Provenance: each value below was estimated by a machine-learned model emulating the named method, and none was calculated or measured. Some random noise has been added.

The relaxed work of separation obtained with ML-DFT (r2SCAN) for the Nb (110)/polar orthorhombic hafnia-structured HfO2 (210) interface with F at a dose of 1.1e15 cm^-2 (remark: not checked against measurements) is about 0.9 J/m2.
Q: What is the ML-DFT (r2SCAN) relaxed interfacial work of separation for the TiAl (101)/NiGe (111) junction incorporating O at a coverage of 0.39 ML (remark: not checked against measurements)? A: 1.1 J/m2.
Applied to the Zr (0001)/Sc2O3 (110) junction incorporating Si at a dose of 8.1e14 cm^-2 (remark: not checked against measurements), ML-DFT (r2SCAN) gives the relaxed work of separation (cost per unit area of detaching the film, with the impurity on the more favourable face) as 1.3 J/m2.
For In (101) deposited over Cl at a dose of 5.0e14 cm^-2 on CoSi2 (110) (remark: not checked against measurements), ML-DFT (r2SCAN) gives the relaxed interfacial work of separation as 0.51 J/m2.
Next is Rh (001) on LaAlO3 (10-10) with 1.1e15 Si atoms per square centimetre where the two meet (remark: this method failed a lab check: a work of adhesion's change between two substrates), where ML-r2SCAN+rVV10 puts the separation energy per unit area (after relaxation, impurity kept on the side that minimizes the energy) at 1.5 J/m2.
If ML-r2SCAN+rVV10 is used for the Ta (110)/MgO (001) stack with 7.1 C atoms per square nanometre between the layers (remark: this method failed a lab check: a work of adhesion's change between two substrates), the resulting relaxed separation work (lower of the values for leaving the impurity on the film or on the substrate) is 1.1 J/m2.
The table lists the ML-r2SCAN+rVV10 relaxed work of separation (cost per unit area of detaching the film, with the impurity on the more favourable face) for Ag (111) in contact with B-terminated TiB2 (0001) across an interface containing H at a coverage of 0.86 ML (remark: this method has passed no lab check, and failed one on pairs that react) as about 1.1 J/m2.
Entry for Pb (001)/Y2SiO5 (001) with O at 2.8 atoms per nm² between film and substrate (remark: this method failed a lab check: a work of adhesion's change between two substrates): ML-r2SCAN+rVV10 relaxed interfacial work of separation = 1.2 J/m2.
The ML-r2SCAN+rVV10 functional places the relaxed work of separation (impurity left on the energetically preferred surface) for the Tl (0001)/PtCoO2 (11-20) interface after the addition of F at an areal density of 11.6 nm^-2 (remark: this method has passed no lab check, and failed one on pairs that react) at 1.10 J/m2.
For the relaxed work of separation (impurity left on the energetically preferred surface) of Ga (010) on polar orthorhombic hafnia-structured ZrO2 (110) with H at a coverage of 0.58 ML where the two meet (remark: this method failed a lab check: a work of adhesion's change between two substrates), ML-r2SCAN+rVV10 yields 0.7 J/m2.
Using ML-r2SCAN+rVV10, we find that the relaxed work of adhesion for Ag (111) in contact with Sr2TiO4 (001) across an interface containing Cl impurities at 6.7e14 cm⁻² (remark: this method failed a lab check: a work of adhesion's change between two substrates) is 1.01 J/m2.
With ML-DFT (r2SCAN), the relaxed work of separation for the Ni (111)/ZrSiO4 (101) boundary decorated with Cl at a dose of 3.4e14 cm^-2 (remark: not checked against measurements) is 0.4 J/m2.
The predicted relaxed separation work for In (101) on RuSi (110) with Cr at an areal density of 6.5 nm^-2 between them (remark: this method has passed no lab check, and failed one on pairs that react), using ML-r2SCAN+rVV10, is 2.6 J/m2.
Using ML-DFT (r2SCAN), we find that the work of separation for a layer of Au (001) on a substrate of ScB2 (10-11) with an amount of C equivalent to 0.25 ML sandwiched between them (remark: not checked against measurements) is about 1.86 J/m2.
This section concerns an overlayer of Ru (0001) on Zr-terminated CaZrO3 (010) with an amount of H equivalent to 1/2 ML at the buried interface (remark: this method failed a lab check: a work of adhesion's change between two substrates), whose work of adhesion (energy per area to part the interface into relaxed surfaces, leaving the impurity where the energy is lower) in ML-r2SCAN+rVV10 is about 1.22 J/m2.
Modelling Pt (001) in contact with KCl (110) across an interface containing 11.6 atoms of Cr per square nanometre (remark: this method failed a lab check: a work of adhesion's change between two substrates) with ML-r2SCAN+rVV10, one finds that the relaxed adhesion energy (work per area to split the interface, minimized over which surface keeps the impurity) is 1.0 J/m2.
Our ML-DFT (r2SCAN) estimate of the interfacial work of separation for the Ag (111)/B-terminated HfB2 (0001) junction incorporating 5.0 atoms of H per square nanometre (remark: not checked against measurements) is 1.4 J/m2.
For a system consisting of SnO (001) coated with Sr (001), with 2.6 atoms of S per square nanometre at the boundary (remark: this method failed a lab check: a work of adhesion's change between two substrates), the ML-r2SCAN+rVV10 work of separation (relaxed, with the impurity staying on whichever surface gives the lower energy) is about 0.4 J/m2.
